tetragonal intermetallic ScSr14Sm [P4/mmm, #123]
functional: ML-r²SCAN
resistivity times mean free path along best axis: 38.8 ×10⁻¹⁶ Ω m²